Estimates, from a fitted model

compound | ML-estimated Young's modulus [GPa]
Mn4N0.73C0.27 221
CsKO 22.7
Ti6SiC4N 378
Gd4GeCu2O10 151
MoI4O17 48.7
Rb4Y2Ti4Cu2O15 120
AuGe 78
Nb5Pt4 275
Fe3GaI 72
ZrTa4Sn5 179
Ti2BS 270
WMn2 289
Zr2PbN 146
Mg2.99Lu0.01N2 203
Nd3AlB 77
Sr10Mg6Si9C 75
LaAg2.2Si0.91Ge1.09 122
Cu(HS)2 38.4
Nd2Rh3B7 253
Li2Rh3C2 142
GeBMo 363
cubic TaNi13 (Fm-3c, #226) 238
SrSi1.96Ga0.04 78
Hg4O 25.7
YAs2Pt4 115
trigonal Ga2.9285Co1.9495Ni0.1Fe0.022 (P-3m1, #164) 193
Ti3Si0.9Ge0.1C2 335
Nb0.885Sn0.1B1.9 494
Sc0.84Yb1.16Si2O7 199
RuGa4 156
Hg4P6N12Cl 145
Ti0.9W0.1C 480